These calculated values have been blurred a little, so none is exact

When Si_Hf–F_O in monoclinic HfO2 (P21/c) is calculated with approximate HSE06, the association energy (isolated defects minus complex) for F_O^{•} + Si_Hf^{×} → (F_O–Si_Hf)^{•} is 0.13 eV.